These calculated values have been blurred a little, so none is exact

monoclinic hafnium oxide in P21/c, Nb(Hf)–Si(Hf) complex
functional: approximate HSE06
complex binding energy for Fermi level at the host's own trapped hole's level (energy released on pairing): 0.31 eV